Estimated by a model fitted to DFT

{"compound": "Cmcm ZrSi2(010) on Pm-3m TmMg(110)", "method": "ML-r2SCAN+rVV10", "work of separation [J/m²]": 3.2}
{"compound": "Al(111)/TaN-terminated Ta₂N(112̄1) (ε-Fe2N type) stack", "method": "ML-r2SCAN+rVV10", "remark": "this method has passed no lab check, and failed one on pairs that react", "work of separation [J/m²]": 3.1}
{"compound": "orthorhombic Sb₂Se₃(100) on trigonal La₂O₂S(011̄1)", "method": "ML-r2SCAN+rVV10", "work of separation [J/m²]": 0.4}
{"compound": "orthorhombic KNbO₃(100) on cubic VFeSb(100)", "method": "ML-r2SCAN+rVV10", "work of separation [J/m²]": 1.2}